Surrogate-model predictions for possibly hypothetical materials (not simulated directly):

With ML-r²SCAN, we obtain for orthorhombic Zr<sub>4</sub>GaMg<sub>2</sub> [Cmcm] a figure of merit ρ<sub>0λ</sub> of 22.6 ×10⁻¹⁶ Ω m².